Estimates, from a fitted model

Each compound, then its ML-estimated bandgap [electron volts]
Mg0.25Cu0.75MoO4: 2.24
Y₀.₇₉₆Sc₀.₁₉₉Pr₀.₀₀₀₁Eu₀.₀₀₅AsO₄: 5.56
CsSn₀.₁Ge₀.₉Br₃: 2.36
As₄Ir: 0.44
NaIn(AsO3)4: 3.95
AgCl₀.₀₂F₀.₉₈: 2.84
Sn2GeO4: 2.59
GeKTe₄Y: 1.07
Sr4Ga2O7: 4.45
C₂KO₂ (C2/m): 3.33
Pr₀.₉₅Nd₀.₀₅InO₃ (praseodymium neodymium indium oxide): 4.05
I0.85Cl0.15Br (Cmc21): 1.79
LiCaSb (P-62m): 1.33
K2Ag0.99Li0.01Sb: 1.34
YTlS₂ (yttrium thallium sulfide): 2.08
Nd₁.₃Pr₀.₇O₃ (neodymium praseodymium oxide) (Im-3m): 4.33
CdSe₀.₉Te₀.₁: 1.61
La0.18Sb1.82Te3: 0.29
Sr₂Br₁.₆OF₀.₄: 5.13
Al₂N₆Zr₃: 2.59
C8H22N2OBi2Br8: 2.28
S₁₂Si₃Y₄: 3.14
CsHgNO3F2: 4.00
Au₃Ca₅FO₉: 2.45
N₂O₃Y₄: 2.95
Na₂Zn₀.₇₅Cd₀.₂₅Cl₄ (sodium zinc cadmium chloride): 5.27
MgZrO3: 5.97
BaAg2Sn0.1Ge0.9Se4: 1.53
SnIrS3: 1.26
Sr₃CrO₆ (strontium chromium oxide) (P2₁/c): 1.37
HgK₂S₆Si₂: 2.93
Na6CdW3S13: 2.45